Estimated by a model fitted to DFT

With ML-predicted HSE06, we obtain for a Na$_{i}$-Ta$_{Hf}$ pair in baddeleyite-type HfO$_2$ an E$_{bind}$ for (Ta$_{Hf}$-Na$_{i}$)$^{0}$ formed from Ta$_{Hf}^{-}$ + Na$_{i}^{+}$ (energy cost of separating the pair) of 0.56 eV. With ML-estimated HSE06, we obtain for Mo on La's site next to Y on La's site in hexagonal La2O3 [P-3m1] an E$_{bind}$ for (Mo$_{La}$-Y$_{La}$)$^{2-}$ formed from Mo$_{La}^{2-}$ + Y$_{La}^{0}$ (energy cost of separating the pair) of 0.12 eV. Calculations on a Cr$_{i}$-B$_{Hf}$ pair in HfZrO$_4$ [Pc] (ordered alloy phase) with ML-HSE06 yield an E$_{bind}$ for (B$_{Hf}$-Cr$_{i}$)$^{+}$ formed from B$_{Hf}^{-}$ + Cr$_{i}^{2+}$ (energy cost of separating the pair) of 2.21 eV. With ML-predicted HSE06, we obtain for an Al$_{i}$-Cl$_{O}$ pair in rhombohedral LaAlO$_3$ [R-3c] an E$_{bind}$ for neutral defects (energy cost of separating the pair) of 0.18 eV. Calculations on C on In's site next to Mo on In's site in bixbyite In2O3 [Ia-3] with estimated HSE06 yield an E$_{bind}$ for (C$_{In}$-Mo$_{In}$)$^{2+}$ formed from C$_{In}^{+}$ + Mo$_{In}^{+}$ (energy cost of separating the pair) of 0.56 eV. With ML-predicted HSE06, we obtain for a Pd$_{Si}$-P$_{Si}$ pair in diamond cubic Si an E$_{bind}$ for (P$_{Si}$-Pd$_{Si}$)$^{0}$ formed from P$_{Si}^{+}$ + Pd$_{Si}^{-}$ (energy cost of separating the pair) of 0.85 eV. Calculations on a Fe$_{i}$-Te$_{Ge}$ pair in diamond-cubic Ge [Fd-3m] with surrogate HSE06 yield an E$_{bind}$ for (Te$_{Ge}$-Fe$_{i}$)$^{+}$ formed from Te$_{Ge}^{2+}$ + Fe$_{i}^{0}$ + e⁻ (energy cost of separating the pair) of 0.17 eV. With ML-estimated HSE06, we obtain for a S$_{As}$-In$_{Al}$ pair in cubic AlAs an E$_{bind}$ for (In$_{Al}$-S$_{As}$)$^{+}$ formed from In$_{Al}^{0}$ + S$_{As}^{+}$ (energy cost of separating the pair) of 0.19 eV. Calculations on a Li$_{i}$-N$_{O}$ pair in monoclinic ZrO$_2$ [P2$_1$/c] with estimated HSE06 yield an E$_{bind}$ for (N$_{O}$-Li$_{i}$)$^{3+}$ formed from N$_{O}^{2+}$ + Li$_{i}^{+}$ (energy cost of separating the pair) of -0.3 eV. With surrogate HSE06, we obtain for a Zn$_{C}$-Ge$_{C}$ pair in cubic diamond (C) an E$_{bind}$ for (Ge$_{C}$-Zn$_{C}$)$^{-}$ formed from Ge$_{C}^{0}$ + Zn$_{C}^{-}$ (energy cost of separating the pair) of -0.23 eV. With ML-estimated HSE06, we obtain for an O$_{i}$-Co$_{i}$ pair in sapphire (Al$_2$O$_3$) an E$_{bind}$ for (Co$_{i}$-O$_{i}$)$^{0}$ formed from Co$_{i}^{+}$ + O$_{i}^{-}$ (energy cost of separating the pair) of 2.07 eV. Calculations on B on Hf's site next to interstitial Ni in HfSiO4 [I41/amd] with surrogate HSE06 yield an E$_{bind}$ for (B$_{Hf}$-Ni$_{i}$)$^{+}$ formed from B$_{Hf}^{-}$ + Ni$_{i}^{2+}$ (energy cost of separating the pair) of 2.86 eV.